At the ML-r²SCAN+U level, monoclinic Cr$_3$IrO$_{16}$RhZr$_3$ (P2/c) (T = 300 K) shows a phonon thermal conductivity parallel to c of 7.6 W/m-K.
At the ML-r²SCAN+rVV10 level, monoclinic BiMn$_3$Te$_6$ (Pm) shows a vibrational free energy at 298 K of -62 meV atom⁻¹.
According to ML-r²SCAN+rVV10, P63/mmc Ta2GaC(0001) on Fm-3m HfN(100) has a work function of Ta$_2$GaC minus that of HfN of 2.89 eV.
According to ML-r2SCAN, Y2ReGa6 (Pbam) has a resistivity scaling figure of merit ρλ for the best axis of 21.6 ×10⁻¹⁶ Ω m².
According to ML-r²SCAN shifted to the HSE06 gap, tetragonal O$_3$U (I4$_1$/amd) has a predicted absorption threshold measured from the band-gap energy of 0.321 eV.
At the ML-r2SCAN level, orthorhombic Sc$_3$Si$_4$Y$_8$Zr (Amm2) shows an average volume per atom of 25.1 A^3/atom.
According to ML-r2SCAN, Mg7Au2Hf (I4/mmm) has an imaginary part of the interband dielectric function at 2 eV of 23.6.
At the ML-r2SCAN level, orthorhombic Ba$_6$In$_5$Zn (Cmmm) shows a reflectance at a wavelength of 633 nm of 61.2 %.